# Surrogate-model predictions for materials that may not exist (not simulated directly)

ML-r2SCAN meta-GGA run on Al2O3 in R-3c, (0001) surface finished: ΔE_ads(OH) at the r²SCAN level = 1.09 eV
ML-HSE06 + SOC run on InP/In0.1875Al0.8125As0.8125Sb0.1875 heterojunction, coherently strained to (001)-oriented GaAs (remark: this method failed a lab check) finished: electron barrier from the first layer into the second layer = 0.31 eV
ML-r2SCAN+rVV10 run on TiIn5(10-12) slab in P6322, No. 182 finished: surface energy γ = 0.81 J/m^2
ML-r2SCAN+U run on Ca2CrSnO6 in C2/m, No. 12 finished: hole effective mass = 4.6 m_0
ML-r2SCAN meta-GGA run on AgKF6 in P312 finished: low-frequency dielectric constant = 5.10
ML-r2SCAN meta-GGA run on Rh2PdSi3 in Pnma, No. 62 finished: Drude plasma frequency = 3.60 eV
ML-GW (G0W0 from r2SCAN) run on In7Ga24BiO48 in Cm finished: predicted energy band gap = 3.24 eV
ML-HSE06 + SOC run on InxGa1−xAs (x = 0.5625)/GaAs heterojunction, coherently strained to (001)-oriented In0.0625Ga0.9375As (remark: this method failed a lab check) finished: electron barrier from the first layer into the second layer = 0.39 eV